Q: What does ML-HSE06 give for Hf on Sb's site in Sb2S3 [C2/m] (remark: further charges may be stable)?
A: The transition level ε(0/-) measured from the VBM is 1.5 eV.

Q: What does ML-r2SCAN+rVV10 with HSE06 band edges give for a lithium substitutional on cadmium ($\mathrm{Li_{Cd}}$) in cadmium(II) selenide [P3$_{2}$21] (remark: further charges may be stable)?
A: The transition level ε(0/-) measured from the VBM is 0.1 eV.

Q: What does ML-HSE06 give for a vacancy on the tantalum sublattice ($\mathrm{V_{Ta}}$) in Ba$_{3}$O$_{27}$Sb$_{4}$Sc$_{6}$Ta$_{2}$ [P2/m] (remark: further charges may be stable)?
A: The transition level ε(0/-) measured from the VBM is 1.7 eV.

Q: What does ML-HSE06 give for a vacancy on the antimony sublattice ($\mathrm{V_{Sb}}$) in Al$_{2}$AsSb [R3m] (remark: further charges may be stable)?
A: The transition level ε(0/-) measured from the VBM is 0.6 eV.

Q: What does ML-HSE06 give for a magnesium substitutional on indium ($\mathrm{Mg_{In}}$) in copper indium disulfide [P$\bar{4}$m2] (remark: further charges may be stable)?
A: The transition level ε(0/-) measured from the VBM is 0.1 eV.

Task: estimate the ML-HSE06 result for a nitrogen substitutional on tellurium ($\mathrm{N_{Te}}$) in AlCu$_{2}$InTe$_{4}$ [I$\bar{4}$] (remark: further charges may be stable).
Answer: transition level ε(0/-) measured from the VBM 0.0 eV

Task: estimate the ML-HSE06 result for a nitrogen substitutional on oxygen ($\mathrm{N_{O}}$) in calcium selenate [I4$_{1}$/a] (remark: further charges may be stable).
Answer: transition level ε(0/-) measured from the VBM 3.0 eV

Task: estimate the ML-HSE06 result for an oxygen-on-silicon antisite defect ($\mathrm{O_{Si}}$) in distrontium silicate [Pnma] (remark: further charges may be stable).
Answer: transition level ε(0/-) measured from the VBM 3.0 eV